# Estimates from a network trained on simulations for real and hypothetical materials

formula & symmetry & functional & result \\
\hline
Zr7Ni16GeO32 & C2/m & ML-r2SCAN meta-GGA & lead of parallel spins over the best other order -46 meV per magnetic atom \\
NaLi$_{3}$Cl$_{4}$ & #12 & ML-r2SCAN meta-GGA & hole mass (along c) 2.42 m_e \\
Ti2Co3Ni2Pd9 & Pm & ML-r2SCAN meta-GGA & highest plasma frequency 3.60 eV \\
Ba4N2ICl & R-3m & ML-r2SCAN+rVV10 & electron mass (in the ab plane) 0.52 m_e \\